Surrogate-model predictions

| crystal | symmetry | system | functional | remark | result |
|---|---|---|---|---|---|
| tetragonal zirconium oxide | P4₂/nmc, tetragonal | interstitial carbon (Cᵢ) diffusion, charge state -2 | ML-predicted r2SCAN | - | migration barrier 1.65 eV |
| baddeleyite-type hafnium dioxide | - | carbon interstitial defect next to a calcium-on-hafnium substitution | ML-estimated HSE06 | - | binding energy (Ca_Hf′′ + Cᵢ• ⇌ (Ca_Hf-Cᵢ)′, positive = bound) 1.14 eV |
| gallium mononitride | - | calcium-on-gallium substitution next to a carbon-on-nitrogen substitution | estimated HSE06 | - | binding energy (neutral pair from neutral constituents, positive = bound) 0.76 eV |
| diamond (carbon) | - | substitutional silicon next to substitutional iodine | surrogate HSE06 | shallow levels aren't counted | (+3/+2) level relative to the valence band maximum 1.37 eV |
| 4H-carborundum | - | nitrogen interstitial defect next to a potassium interstitial defect | surrogate HSE06 | - | binding energy (Fermi energy at the conduction band edge, positive = bound) 1.33 eV |
| θ-aluminium oxide | C2/m, monoclinic | interstitial chromium (Crᵢ) diffusion, charge state +1 | ML-predicted r2SCAN | - | migration barrier 0.42 eV |
| germanium | - | interstitial copper (Cuᵢ) diffusion, charge state +2 | surrogate HSE06 | - | migration barrier 0.24 eV |
| aluminium nitride | - | tin-on-aluminum substitution next to an oxygen-on-nitrogen substitution | ML-predicted HSE06 | - | binding energy (O_N′ + Sn_Al′ ⇌ (O_N-Sn_Al)′′, positive = bound) 1.76 eV |
| zinc-blende GaAs | F-43m | Ge on Ga's site next to interstitial Cu | ML-estimated HSE06 | shallow levels aren't counted | (+2/0) level relative to the valence band maximum 0.94 eV |
| α-quartz silicon(IV) oxide | P3₂21, trigonal | oxygen self-interstitial next to a cadmium-on-silicon substitution | ML-estimated HSE06 | shallow levels aren't counted | (+2/+1) level relative to the valence band maximum 0.18 eV |
| rhombohedral lanthanum aluminum oxide | - | lithium interstitial defect next to a barium-on-aluminum substitution | ML-predicted HSE06 | shallow levels aren't counted | (+1/0) level's depth below the conduction band minimum 4.14 eV |
| Sc2O3 | Ia-3 | Co migration by the interstitial mechanism, bixbyite, charge +2 | ML-estimated r2SCAN | - | migration barrier 1.53 eV |
| indium monophosphide | - | missing indium atom next to a gallium-on-indium substitution | surrogate HSE06 | - | binding energy (neutral pair from neutral constituents, positive = bound) 0.1 eV |
| zincblende boron nitride | F4̄3m, cubic | beryllium–vacancy pair moving on the boron sublattice, charge state -4 | ML-estimated HSE06 | - | migration barrier 2.99 eV |
| rutile titanium(IV) oxide | P4₂/mnm, tetragonal | interstitial phosphorus (Pᵢ) diffusion, charge state -1 | surrogate HSE06 | - | migration barrier 1.11 eV |
| elemental silicon | - | substitutional tellurium next to substitutional silver | surrogate HSE06 | - | binding energy (Fermi energy at mid-gap, positive = bound) 1.68 eV |